# Neural-network predictions for real and hypothetical materials

Calculations on the Ni-Ta-Ga compound Ni2TaGa5 (space group I4/mmm) with ML-r2SCAN yield a lowest plasma frequency of 3.36 eV.
With ML-r2SCAN+rVV10, we obtain for InGe2SbTe5 (space group P3m1) a lowest plasma frequency of 1.47 eV.
With ML-r2SCAN, we obtain for Ag3(RuO4)2 (space group P-1) a lowest plasma frequency of 0.59 eV.
With ML-r2SCAN, we obtain for O2MgMn3 (space group P63/mmc) a lowest plasma frequency of 1.33 eV.
With ML-r2SCAN, we obtain for HfTa4Mn (space group C2/m) a lowest plasma frequency of 3.62 eV.
With ML-r2SCAN+rVV10, we obtain for La8SiTe4S3 (space group R-3m) a lowest plasma frequency of 1.87 eV.
With ML-r2SCAN+rVV10, we obtain for the Rh-V-Co compound RhV2Co6 (space group C2/m) a lowest plasma frequency of 2.79 eV.
Calculations on the W-Ga compound W5Ga4 (space group P6_3/mcm) with ML-r2SCAN yield a lowest plasma frequency of 2.78 eV.
Calculations on RhIr3Ge4 (space group Pm) with ML-r2SCAN yield a lowest plasma frequency of 2.76 eV.
Calculations on the Ca-Ir-Pt compound Ca8IrPt2 (space group Cm) with ML-r2SCAN yield a lowest plasma frequency of 2.00 eV.
With ML-r2SCAN, we obtain for the Fe-Pt-Mg compound Fe4PtMg5 (space group P-1) a lowest plasma frequency of 3.38 eV.
With ML-r2SCAN, we obtain for Y3PdF2In3 (space group P-62m) a lowest plasma frequency of 1.89 eV.